Learned estimates of DFT results for materials that may not exist

According to ML-r2SCAN+rVV10 with HSE06 band edges, Sn(100) on Ga2O3(01−12) (corundum structure) has an n-SBH of 0.93 eV.
At the ML-r2SCAN+rVV10 level, triclinic C₁₀H₁₆Br₃HgN [P-1] shows a bulk modulus of 11.4 GPa.
At the ML-HSE06+SOC level, In₀.₉₃₇₅Ga₀.₀₆₂₅As₀.₉₃₇₅Sb₀.₀₆₂₅/In₀.₃₇₅Al₀.₆₂₅As₀.₄₃₇₅Sb₀.₅₆₂₅ grown on InAs(001) (remark: this method failed a lab check) shows a VBO (first layer relative to the second layer) of -0.07 eV.
At the ML-r²SCAN level, a pair of Ag_Ir and Ir_Ag antisite defects in orthorhombic AgIr₂Sc₆ [Immm] (charge: 0) shows an energy cost of swapping two nearby atoms of 0.52 eV.